These calculated values have been blurred a little, so none is exact.

For orthorhombic GeAsSe (001) deposited on tetragonal AgYTe2 (001), the conduction band offset of GeAsSe with respect to AgYTe2 at the approximate r2SCAN+rVV10 with HSE06 band edges level of theory is about -0.79 eV.
This section concerns the Fe3Si/SiGe (001) interface, whose p-type Schottky barrier height in approximate r2SCAN with HSE06 band edges is 0.34 eV.
Modelling a N(O)-F(i) pair in monoclinic hafnia (P21/c, No. 14) (remark: N_O–F_i can rearrange into a lower defect; F_i can rearrange into a lower defect) with approximate HSE, one finds that the Eb for Fermi energy at mid-gap (positive if bound) is about -0.11 eV.
Here the segregation energy normalised per defect for a (10-15) grain boundary in Ru (structure 2) with a vacancy at the tight site is given by approximate r²SCAN as -0.93 eV.
Entry for an Al(Si)-H(i) pair in α-quartz silica (P3221, No. 154) (remark: Al_Si–H_i(-2) is lower with its parts further apart): approximate r²SCAN metastable (-1/-2) double acceptor level above the valence band = 5.1 eV.
Approximate r²SCAN predicts the work of adhesion Wad for rigid separation for an Y3Ru gate on amorphous ZrO2 (remark: a learned potential made the glass) to be 3.76 J/m2.
For a Zn3Al gate on amorphous Al2O3 (remark: a learned potential made the glass), the work of adhesion Wad for rigid separation expected from approximate r²SCAN is 0.26 J/m2.
Here the ideal work of separation for cubic CdS (110) with a tetragonal BaTiO3 (100) overlayer is given by approximate r2SCAN+rVV10 as about 0.60 J/m2.
System: Mg migration by the interstitial mechanism in YF3 (Pnma, orthorhombic, charge +2); functional: approximate r²SCAN; migration barrier along [0 1 0]: 2.11 eV.
Within approximate r²SCAN, the minimum energy found with respect to the nearest pair for charge -2 and defect–defect distance 4.47 Å for an Al(Zr)-N(O) pair in monoclinic zirconium dioxide (P21/c, No. 14) comes to about -0.1 eV.
Checked the approximate HSE Eb for neutral defects (positive if bound) for a Ga(Si)-Sn(Si) pair in low quartz (silica) and got 0.0 eV.
[approximate r²SCAN] The metastable (-1/-2) double acceptor level above the valence band for a Sn(Hf)-W(Hf) pair in m-hafnia is 3.89 eV.
